Surrogate-model predictions

According to ML-predicted r²SCAN+rVV10, Ta2Ni(101) (I4/mcm) deposited on MgAg(111) (Pm-3m) has a work of separation of 3.32 J m⁻². According to ML-predicted r²SCAN+rVV10, NdSb(100) (Fm-3m) deposited on Ru2B3(10-12) (P63/mmc) has a work of separation of 2.43 J m⁻². According to ML-predicted r²SCAN+rVV10, Os(0001) (P63/mmc) deposited on CsCuO(100) (Cmcm) (remark: this method failed a lab check: work of separation) has a work of separation of 1.31 J m⁻². According to ML-predicted r²SCAN+rVV10, Pm-3m YPd3(100) on P4/nmm PrOI(001) (remark: this method failed a lab check: work of separation) has a work of separation of 0.72 J m⁻². According to ML-predicted r²SCAN+rVV10, NbIr(101) (P4/mmm) deposited on AuSn4(001) (Ccce) has a work of separation of 2.72 J m⁻². At the ML-predicted r²SCAN+rVV10 level, BaTiF6(01-12) (R-3m) deposited on SrTe(100) (Fm-3m) shows a work of separation of 0.49 J m⁻². According to ML-predicted r²SCAN+rVV10, PdCu3(110) (Pm-3m) deposited on YAg(110) (Pm-3m) has a work of separation of 3.61 J m⁻². According to ML-predicted r²SCAN+rVV10, Mo2GaC(10-10) (P63/mmc) deposited on LaRu2(110) (Fd-3m) has a work of separation of 3.14 J m⁻².